tetragonal Bi4Ni4Zr2Hf (I-42m, tetragonal), vanadium replacing Ni
functional: ML-r²SCAN+rVV10 with HSE06 band edges
remark: further charges may be stable
transition level above valence band (0/-1): 0.43 eV